Machine-learning estimates, not calculations

We ran ML-estimated HSE06 on Ba occupying one Hf site and the N_i defect on neighbouring sites in monoclinic HfO2 (remark: shallow levels aren't counted) and found that its location of ε(-3/-5) above the valence band edge is 4.17 eV.
When the 1NN complex of substitutional Ga on the Si site with the Bi-on-Si substitution in 4H-SiC is calculated with estimated HSE06 (remark: shallow levels aren't counted), the transition level below conduction band (0/-2) is 0.31 eV.